# Values estimated by a neural network (not simulated directly)

| Formula | Theory | Remark | Separation work [J/m2] |
|---|---|---|---|
| Xe(100) [Fm-3m] covered by TaMoN(001) [P4/nmm] | ML-r²SCAN+rVV10 | this method failed a lab check | 0.20 |
| MgMoN2(10-10) [P6_3/mmc] covered by PrBr3(10-10) [P6_3/m] | ML-r²SCAN+rVV10 | this method failed a lab check | 0.38 |